Calculated results with some random noise added

Q: What does approximate HSE06 give for an O atom at an interstitial site beside Si substituting for Hf in monoclinic HfO2 (remark: some electrons of Si_Hf–O_i(-4) may be the host's own; Si_Hf–O_i(-4) may not be converged; some electrons of Si_Hf(-2) may be the host's own)?
A: The stabilization energy of the pair in Si_Hf(-2) + O_i(-2) → Si_Hf–O_i(-4) is -0.04 eV.

Task: estimate the approximate HSE06 result for the Si_Al-Zr_Al pair in corundum (Al2O3).
Answer: reaction energy gain for Si_Al(-1) + Zr_Al(-1) → Si_Al–Zr_Al(-2) 1.39 eV

Task: estimate the approximate HSE06 result for Zn on Si's site next to interstitial F in diamond cubic Si (Fd-3m).
Answer: fixed-charge binding energy (q = +1) 1.57 eV

Q: What does approximate HSE06 give for C replacing a Si atom paired with an extra, interstitial H atom in alpha-quartz SiO2 (P3221)?
A: The binding energy (positive if they attract) (C_Si(0) + H_i(-1) → C_Si–H_i(-1)) is 1.27 eV.

Q: What does approximate HSE06 give for a single Ge atom replacing Al paired with the V_Al defect at nearest-neighbour distance in wurtzite AlN (remark: v_Al can rearrange into a lower defect)?
A: The stabilization energy of the pair in Ge_Al(+1) + v_Al(0) → Ge_Al–v_Al(+1) is 0.61 eV.

Task: estimate the approximate HSE06 result for a vacant C site and Sn substituting for C on neighbouring sites in diamond.
Answer: binding energy (positive if they attract) (between neutral defects) 9.21 eV

Task: estimate the approximate HSE06 result for the Sc_Zr-Ta_Zr pair in monoclinic ZrO2.
Answer: charge-conserving binding energy for Sc_Zr(0) + Ta_Zr(+1) → Sc_Zr–Ta_Zr(+1) -0.41 eV

Task: estimate the approximate HSE06 result for a vacancy on the Se sublattice and a single Se vacancy side by side in 2H-WSe2.
Answer: binding energy (positive if they attract) (between neutral defects) 0.58 eV

Q: What does approximate HSE06 give for O on C's site next to interstitial N in 4H-SiC (remark: O_C–N_i(+1) can rearrange into a lower defect; O_C–N_i can rearrange into a lower defect; N_i can rearrange into a lower defect)?
A: The binding energy associated with O_C(+2) + N_i(-1) → O_C–N_i(+1) is 2.97 eV.